A fitted model's guesses for possibly hypothetical materials.

Formula & Functional & Remark & Energy of formation ΔE$_f$ [eV atom⁻¹] \\
\hline
melt-quenched amorphous 78P$_2$O$_5$·22In$_2$O$_3$ & ML-r2SCAN+rVV10 & a learned potential made the glass & -2.27 \\
amorphous Ge26Si34Te33Se7 & ML-r2SCAN+rVV10 & a learned potential made the glass & 0.06 \\
melt-quenched amorphous 56.8SiO$_2$·29Al$_2$O$_3$·14.2ZrO$_2$ & ML-r2SCAN+rVV10 & a learned potential made the glass & -3.12 \\
melt-quenched amorphous 69.5Ta$_2$O$_5$·16.9HfO$_2$·13.6BaO & ML-r2SCAN+rVV10 & a learned potential made the glass & -3.14 \\
amorphous La72Si19Zr9 oxide & ML-r2SCAN+rVV10 & a learned potential made the glass & -3.62 \\
melt-quenched amorphous 73.4PbO·13Nb$_2$O$_5$·13.6ZrO$_2$ & ML-r2SCAN+rVV10 & a learned potential made the glass & -2.13 \\
melt-quenched amorphous Y$_{54}$H$_{46}$ (mass density 2.124 g cm⁻³) & ML-r2SCAN+rVV10 & a learned potential made the glass & -0.57 \\
melt-quenched amorphous Mo$_{50}$Ni$_{17}$C$_{11}$N$_{22}$ (mass density 1.959 g cm⁻³) & ML-r2SCAN+rVV10 & a learned potential made the glass & 0.09 \\
amorphous W67Cu33 & ML-r²SCAN & a learned potential made the glass & 0.44 \\
melt-quenched amorphous 42.3Ta$_2$O$_5$·20.3Bi$_2$O$_3$·37.4PbO & ML-r2SCAN+rVV10 & a learned potential made the glass & -2.43 \\
melt-quenched amorphous Ag$_{10}$Te$_6$O$_{84}$ & ML-r2SCAN+rVV10 & a learned potential made the glass & -0.85 \\
a-Fe$_{79}$Co$_{15}$Y$_6$ & ML-r²SCAN & a learned potential made the glass & 0.09 \\
amorphous W55Bi45 oxide & ML-r2SCAN+rVV10 & a learned potential made the glass & -1.99 \\
melt-quenched amorphous Na$_{0.9}$Al$_{0.1}$O$_{0.128}$N$_{0.314}$ & ML-r2SCAN+rVV10 & a learned potential made the glass & -0.84 \\
amorphous Zr53Al47 oxynitride with 49% N & ML-r2SCAN+rVV10 & a learned potential made the glass & -2.44 \\
melt-quenched amorphous 84.4BaO·15.6Li$_2$O & ML-r2SCAN+rVV10 & a learned potential made the glass & -2.57 \\